rhombohedral RbTmS2(0001)/cubic C(110) stack by ML-r²SCAN+rVV10 with HSE06 band edges (remark: 4f levels left out) -> valence band offset E_v(RbTmS2) − E_v(C) 1.71 eV